Formula	Method	Remark	Work of separation [J/m2]
CuPd(110) on a Mo2B(101) substrate	ML-r²SCAN+rVV10	this method failed a lab check	4.12
Al(111) on Pt2Si(101) (ThH2 structure)	ML-r²SCAN+rVV10	this method failed a lab check	2.74
Bi(0001) on a TeO2(101) substrate	ML-r²SCAN+rVV10	this method failed a lab check	0.28
Al3Sc(111) on Sb2O3(100) (valentinite structure)	ML-r²SCAN+rVV10	this method failed a lab check	0.40
Rh(001) on Ta2C(01−11) (anti-CdI2 structure)	ML-r²SCAN+rVV10	this method failed a lab check	5.19
Cu(111) on a BaWO4(001) substrate	ML-r²SCAN+rVV10	this method failed a lab check	0.56
Cu3Au(111) on a LiAlO2(100) substrate	ML-r²SCAN+rVV10	this method failed a lab check	0.54
Hf(0001) on an YTaO4(−111) substrate	ML-r²SCAN+rVV10	this method failed a lab check	2.13
K(110) on a Ta2C(01−11) substrate	ML-r²SCAN+rVV10	this method failed a lab check	0.92
Pd(111) on MoSi2(101) (molybdenum disilicide structure)	ML-r²SCAN+rVV10	this method failed a lab check	4.34
Al(001) on a Ti-terminated Ti2SC(0001) substrate	ML-r²SCAN+rVV10	this method failed a lab check	3.85
Ni(001) on BaO-ended BaSnO3(001) (cubic perovskite structure)	ML-r²SCAN+rVV10	this method failed a lab check	1.01
Ru(0001) on a Sr2TiO4(001) substrate	ML-r²SCAN+rVV10	this method failed a lab check	1.03
Sb(0001) on a PtCoO2(11−20) substrate	ML-r²SCAN+rVV10	this method failed a lab check	1.12
Pt(001) on a TiSi-terminated Ti5Si3(10−11) substrate	ML-r²SCAN+rVV10	this method failed a lab check	5.31
Cr(110) on a N-terminated MoN(11−20) substrate	ML-r²SCAN+rVV10	this method failed a lab check	3.57
CuPd(110) on TaN(10−10) (tungsten carbide structure)	ML-r²SCAN+rVV10	this method failed a lab check	2.29
Ba(110) on a Ti-terminated Ti2GaC(0001) substrate	ML-r²SCAN+rVV10	this method failed a lab check	1.89
Bi(0001) on TaN-ended Ta2N(−12−11) (ε-Fe2N structure)	ML-r²SCAN+rVV10	this method failed a lab check	1.52
Pb(001) on a NaF(001) substrate	ML-r²SCAN+rVV10	this method failed a lab check	0.22
TiAl(101) on a PdSi(011) substrate	ML-r²SCAN+rVV10	this method failed a lab check	3.03
Bi(0001) on Ni2Si(100) (Co2Si structure)	ML-r²SCAN+rVV10	this method failed a lab check	1.37
Pd(001) on a TiN(001) substrate	ML-r²SCAN+rVV10	this method failed a lab check	2.82
Ag(001) on an YF3(001) substrate	ML-r²SCAN+rVV10	this method failed a lab check	0.55